ML estimates for possibly hypothetical materials (not simulated directly):

Calculations on Cu₂ZnSiOSe₃ in No. 1 (temperature: 300) with ML-r2SCAN+rVV10 yield a mean lattice thermal conductivity with one isotope of each element at 300 K by the Boltzmann equation in r2SCAN of 2.8 W/(m K).